Machine-learning estimates, not calculations

P63/mmc Mg(0001) on R-3m Ba3As2O8(0001) by surrogate r2SCAN+rVV10 (remark: this method failed a lab check: work of separation) => interface separation energy 0.35 J m-2
interface between Ca(111) and Sr-terminated cubic perovskite-structured SrVO₃(001) by surrogate r2SCAN+rVV10 (remark: this method has passed no lab check, and failed one on pairs that react) => work of interfacial separation per unit area 0.77 J m-2
CsCl-type YbIn(110)/monoclinic Ni₃Sn₄(100) interface by surrogate r2SCAN+rVV10 => interface separation energy 2.53 J m-2
Cu3Au-type PaIr₃(110)/cubic MgAl₂O₄(110) interface by surrogate r2SCAN+rVV10 (remark: this method failed a lab check: work of separation) => interface separation energy 1.97 J m-2
hexagonal V₂AlC(0001)/PbFCl-type CaHBr(001) interface by surrogate r2SCAN+rVV10 (remark: this method failed a lab check: work of separation) => interface separation energy 0.43 J m-2
Pm-3m ScAl3(110) on Fm-3m KI(110) by surrogate r2SCAN+rVV10 (remark: this method failed a lab check: work of separation) => interface separation energy 0.48 J m-2
Fm-3m HfN(100) on Pnnm CuSe2(101) by surrogate r2SCAN+rVV10 => interface separation energy 2.49 J m-2
cubic ZrIr₃(100)/tetragonal CoPt(101) interface by surrogate r2SCAN+rVV10 => interface separation energy 4.51 J m-2
cubic Ir(100)/rhombohedral TlErS₂(0001) interface by surrogate r2SCAN+rVV10 (remark: this method failed a lab check: work of separation) => interface separation energy 1.07 J m-2
monoclinic Pt₃Si(110)/delafossite PtCoO₂(0001) interface by surrogate r2SCAN+rVV10 => interface separation energy 5.1 J m-2
trigonal Te(101̄0)/orthorhombic Te₂SO₇(010) interface by surrogate r2SCAN+rVV10 => interface separation energy 0.18 J m-2
P4/mmm FePt(100) on Pnma TiSi(001) by surrogate r2SCAN+rVV10 => interface separation energy 3.58 J m-2
cubic CoSi(110)/rock-salt KI(110) interface by surrogate r2SCAN+rVV10 (remark: this method failed a lab check: work of separation) => interface separation energy 0.38 J m-2
C49 ZrSi₂(010)/orthorhombic CaTi₂O₄(010) interface by surrogate r2SCAN+rVV10 => interface separation energy 2.29 J m-2
AlB2-type YSi₂(101̄1)/rhombohedral LiRhO₂(101̄4) interface by surrogate r2SCAN+rVV10 (remark: this method failed a lab check: work of separation) => interface separation energy 2.15 J m-2
hexagonal PtSn(101̄0)/L12 ScRh₃(100) interface by surrogate r2SCAN+rVV10 => interface separation energy 3.02 J m-2